compound & space group & case & theory & remark & result \\
\hline
LaCo₂Al₂(001) surface & P4/nmm & - & ML-r²SCAN+rVV10 & - & work function Φ 2.49 eV \\
FeOsRuTi(331) surface & F4̄3m & - & ML-r2SCAN meta-GGA & - & surface energy γ 2.99 J/m² \\
BeZn₂Hg₉Te₁₂ & Cmmm & - & ML-r2SCAN meta-GGA & - & electronic part of the relative permittivity (εel) 12.1 \\
Hf₃₀.₈Nb₄.₉Al₂.₃O₃₁N₃₁ glass & - & - & ML-r²SCAN with HSE06's shift & a learned potential made the glass; this method failed a lab check & estimated band gap energy by the Tauc method 3.04 eV \\
Gd₇Nb₇FePd & Cmmm & - & ML-r2SCAN meta-GGA & - & estimated energy gap 0.00 eV \\
NiHfS₂ & P3m1 & - & an ML model of an optimally tuned hybrid with spin-orbit coupling & - & estimated energy gap 0.85 eV \\
Ta₂₁.₂Al₅Zr₃.₄Ba₁.₆O₆₈.₈ glass & - & - & ML-r²SCAN+rVV10 & a learned potential made the glass & elastic modulus (E) 94 GPa \\
Zn0.375Cd0.625Se/Hg0.25Mg0.75Se on In0.75Al0.25As(001) & - & - & ML-HSE06 + spin-orbit coupling & this method failed a lab check & conduction-band edge of Hg₀.₂₅Mg₀.₇₅Se above that of Zn₀.₃₇₅Cd₀.₆₂₅Se 0.22 eV \\
Hf₁₈.₆La₁₈.₂Si₃.₆O₃₅.₁N₂₄.₄ glass & - & - & ML-r2SCAN meta-GGA & a learned potential made the glass & static k value 23.5 \\
YSb on GaN(10-10) & - & - & ML-r²SCAN with HSE06 band edges & this method failed a lab check & electron injection barrier 0.89 eV \\
Mo₂C(101)/rhombohedral MoS₂(0001) interface & - & - & ML-r²SCAN+rVV10 with HSE06 band edges & this method failed a lab check & electron injection barrier 0.57 eV \\
Sr₂CaCr₃TeOs₂O₁₈ & C2 & at T = 300 K & ML-r2SCAN meta-GGA & - & isotopically pure lattice thermal conductivity 1.81 W/mK \\
Zn₅CoPd₄ & P4/mmm & - & ML-r2SCAN meta-GGA & - & Drude plasma frequency 5.21 eV \\
aluminum-tellurium glass (33 at.% Al and 67 at.% Te) & - & - & ML-r²SCAN+rVV10 & a learned potential made the glass & ρ 4.78 g/cm3 \\
OsTc7N4 & P-3m1 & - & ML-GGA-PBEsol & - & ΔEf -0.21 eV per atom \\
AgP₃O₈ & C2/m & - & ML-HSE06 hybrid DFT & - & estimated energy gap 4.98 eV \\
Fe2Rh5Si & Pbam & (010) surface & ML-r2SCAN meta-GGA & - & surface energy γ 2.38 J/m² \\
Ga₄GeO₈ & C2/m & F replacing O & ML-HSE06 hybrid DFT & further charges may be stable & donor level (0/+) above Ev 4.25 eV \\
Hg0.1875Cd0.0625Mg0.75S0.875Se0.125/In0.5625Al0.0625Ga0.375As0.625P0.375 on Ge(110) & - & - & ML-HSE06 + spin-orbit coupling & this method failed a lab check & valence-band edge of Hg₀.₁₈₇₅Cd₀.₀₆₂₅Mg₀.₇₅S₀.₈₇₅Se₀.₁₂₅ above that of In₀.₅₆₂₅Al₀.₀₆₂₅Ga₀.₃₇₅As₀.₆₂₅P₀.₃₇₅ -1.73 eV \\
Cu₂MnSiTe₂S₂ & C2 & - & ML-r2SCAN meta-GGA & without LO-TO splitting & highest optical phonon frequency at Γ 456 cm⁻¹ \\
a-ScO₀.₆N₀.₆–GaAs interface & - & - & ML-r²SCAN with hybrid band edges & a learned potential made the glass; this method failed a lab check & CBO (Sc₁O₀.₆N₀.₆ relative to GaAs) 0.98 eV \\
TaSi₂/c-BN(110) Schottky contact & - & - & ML-r2SCAN meta-GGA & - & interfacial energy 4.03 J/m² \\
V2Ga5 on Si(001), with segregated Hf & - & - & ML-r2SCAN meta-GGA & - & interfacial energy 0.85 J/m² \\
LaCuReMoO₇ & Pnma & - & ML-r²SCAN+U+rVV10 & - & ΔEf -2.17 eV per atom \\
SnO monolayer contacted by Ti₃C₂Cl₂ & - & - & ML-r²SCAN+rVV10 & - & unrelaxed work of adhesion 0.19 J/m² \\
InP₀.₀₆₂₅As₀.₉₃₇₅/GaSb₀.₈₁₂₅As₀.₁₈₇₅ heterostructure on a (001) In₀.₂₅Al₀.₇₅As substrate & - & - & ML-HSE06 + spin-orbit coupling & this method failed a lab check & conduction-band edge of GaAs₀.₁₈₇₅Sb₀.₈₁₂₅ above that of InAs₀.₉₃₇₅P₀.₀₆₂₅ 0.87 eV \\
KLaTiS₄(001) surface & P2₁/m & - & ML-r²SCAN+rVV10 & - & ionization potential (IP) 4.72 eV \\
C₁₃H₁₃BrN₂O₅(114) surface & I4₁/a & - & ML-r2SCAN meta-GGA & - & ionization potential (IP) 5.88 eV \\
Pna21 ZnCl2(010) on I-42d CuBSe2(101) & - & - & ML-r²SCAN+rVV10 with HSE06 band edges & - & valence-band edge of ZnCl₂ above that of CuBSe₂ -3.04 eV \\
germanium-silicon-selenium-sulfur glass (13 at.% Ge, 5 at.% Si, 63 at.% Se and 19 at.% S) & - & - & ML-HSE06 hybrid DFT & a learned potential made the glass & estimated band gap (tail states excluded) 2.53 eV \\
BaAcMnS₄ & Cmcm & - & ML-r²SCAN+D4 & - & estimated energy gap 0.00 eV \\
Al0.4375Ga0.5625P0.6875Sb0.3125/Ge on GaP(110) & - & - & ML-HSE06 + spin-orbit coupling & this method failed a lab check & valence-band edge of Al₀.₄₃₇₅Ga₀.₅₆₂₅P₀.₆₈₇₅Sb₀.₃₁₂₅ above that of Ge -0.59 eV \\